ML-r²SCAN+rVV10 with HSE06 band edges predicts that Pnma AlO2H(100) covered by P6_3/mmc Ru(0001) (remark: this method failed a lab check) has an electron barrier of 3.44 eV.